## Ca<sub>2</sub>BaP<sub>2</sub> [P-3m1], (10-11)-oriented surface
ML-DFT (r2SCAN) results
surface energy per unit area: 0.5 J/m2